Estimated by a model fitted to DFT

TiO2, interstitially diffusing F [+1], anatase | surrogate r2SCAN | migration barrier: 1.55 eV
hcp Ti, vacancy-assisted Li on Ti sites (with V_Ti) | ML-estimated r2SCAN | migration energy: 0.79 eV
GaP (F-43m), diffusing F interstitials, q = +1, zinc-blende | ML-HSE06 | migration enthalpy: 1.89 eV
In2O3 (Ia-3), Ru migration by the interstitial mechanism, bixbyite, charge +1 | estimated r2SCAN | migration energy: 1.28 eV